# Estimates from a network trained on simulations for real and hypothetical materials

ML-r2SCAN+rVV10 run on monolayer PdSe2 on As(0001) finished: ideal work of separation (unrelaxed) = 0.30 J/m²
ML-r2SCAN+rVV10 run on monolayer PtTe2 on Nb(110) finished: ideal work of separation (unrelaxed) = 2.02 J/m²
ML-r2SCAN+rVV10 run on Bi(01-12)–1L Bi2Te3 interface finished: ideal work of separation (unrelaxed) = 0.35 J/m²
ML-r2SCAN+rVV10 run on WSi2(110)–1L BiOI interface finished: ideal work of separation (unrelaxed) = 0.60 J/m²
ML-r2SCAN+rVV10 run on As(01-12)–1L MoSSe (S side down) interface finished: ideal work of separation (unrelaxed) = 0.39 J/m²
ML-r2SCAN+rVV10 run on monolayer PtTe2 on ZrTe2 finished: ideal work of separation (unrelaxed) = 0.26 J/m²
ML-r2SCAN+rVV10 run on Ag(111)–1L antimonene interface finished: ideal work of separation (unrelaxed) = 0.90 J/m²
ML-r2SCAN+rVV10 run on VTe2–1L SnSe interface finished: ideal work of separation (unrelaxed) = 0.37 J/m²
ML-r2SCAN+rVV10 run on IrTe2–1L α-In2Se3 (tetrahedral In down) interface finished: ideal work of separation (unrelaxed) = 0.28 J/m²
ML-r2SCAN+rVV10 run on Re(10-10)–1L MoS2 interface finished: ideal work of separation (unrelaxed) = 1.85 J/m²
ML-r2SCAN+rVV10 run on TiC(100)–1L PdSe2 interface finished: ideal work of separation (unrelaxed) = 0.98 J/m²
ML-r2SCAN+rVV10 run on monolayer WSi2N4 on Ni(111) finished: ideal work of separation (unrelaxed) = 0.51 J/m²